Output of a DFT surrogate (not simulated directly)

Calculations on a film of trigonal HfTe₂(0001) on hexagonal Ti₂InN(0001) with ML-r2SCAN+rVV10 (remark: this method failed a lab check) yield a work of separation of 1.72 J/m².
With ML-r2SCAN+rVV10, we obtain for Fm-3m ZrO2(110) on Pm-3m SrTiO3(110), fit 2 (remark: this method failed a lab check) a work of separation of 1.68 J/m².